Rough figures, taken from calculations and perturbed at random

A substitutional Ge impurity at the Al site adjacent to an Al-site vacancy in wurtzite AlN (No. 186) was studied in approximate HSE06, where its transition level above valence band (-1/-2) equals 2.42 eV.

Within approximate HSE06, a substitutional In impurity at the Hf site adjacent to a substitutional Si impurity at the Hf site in monoclinic HfO2 (No. 14) (remark: the host may rearrange around In_Hf–Si_Hf(+2); the host may rearrange around In_Hf(+1)) is found to have a binding energy (positive if they attract) (In_Hf(+1) + Si_Hf(+1) → In_Hf–Si_Hf(+2)) of 0.41 eV.

Within approximate HSE06, Si on Hf's site next to W on Hf's site in HfZrO4 (Pc) (an ordered alloy) is found to have a binding energy (positive if they attract) (Si_Hf(+1) + W_Hf(+2) → Si_Hf–W_Hf(+3)) of 0.11 eV.

F on O's site next to a vacancy of O in theta-Al2O3 (C2/m) was studied in approximate HSE06, where its transition level below conduction band (+1/0) equals 0.86 eV.

Within approximate HSE06, an Al substitutional adjacent to a N substitutional in diamond cubic Si is found to have a binding energy (positive if they attract) (Al_Si(-1) + N_Si(+1) → Al_Si–N_Si(0)) of 1.72 eV.

Within approximate HSE06, a substitutional S impurity at the O site adjacent to a substitutional Ti impurity at the Ga site in monoclinic Ga2O3 is found to have a binding energy (positive if they attract) (Fermi level at mid-gap) of -0.25 eV.

Within approximate HSE06, C on As's site next to Zn on Ga's site in zinc-blende GaAs (F-43m) is found to have a binding energy (positive if they attract) (Fermi level at mid-gap) of -0.43 eV.

A substitutional Al impurity at the Si site adjacent to a substitutional Mg impurity at the Si site in α-quartz SiO2 (No. 154) was studied in approximate HSE06 (remark: the host may rearrange around Al_Si–Mg_Si(+1); the host may rearrange around Al_Si–Mg_Si(0)), where its transition level above valence band (+1/0) equals 1.04 eV.

A substitutional Fe impurity at the Ga site adjacent to a substitutional S impurity at the N site in wurtzite GaN (No. 186) was studied in approximate HSE06, where its binding energy (positive if they attract) (Fermi level at the conduction band's bottom) equals 1.04 eV.

Within approximate HSE06, a substitutional As impurity at the Te site adjacent to a substitutional P impurity at the Te site in sphalerite-type CdTe (remark: a lower state of As_Te–P_Te(+1) may be missing; the host may rearrange around P_Te(+1)) is found to have a binding energy (positive if they attract) (As_Te(0) + P_Te(+1) → As_Te–P_Te(+1)) of 0.81 eV.

Within approximate HSE06, a F interstitial adjacent to a F interstitial in bixbyite In2O3 (No. 206) (remark: F_i–F_i(+1) can rearrange into a lower defect; F_i–F_i can rearrange into a lower defect; F_i(+1) can rearrange into a lower defect; F_i can rearrange into a lower defect) is found to have a binding energy (positive if they attract) (F_i(0) + F_i(+1) → F_i–F_i(+1)) of -0.02 eV.

Within approximate HSE06, Al on Zn's site next to interstitial F in InGaZnO4 (P2/m) (an ordered alloy) (remark: F_i can rearrange into a lower defect) is found to have a binding energy (positive if they attract) (Al_Zn(+1) + F_i(-1) → Al_Zn–F_i(0)) of 0.68 eV.